# Learned estimates of DFT results for known or invented materials

ML-HSE06 run on SrBi₁₅Si₁₂O₄₈ (P1) finished: estimated Eg^SOC = 1.16 eV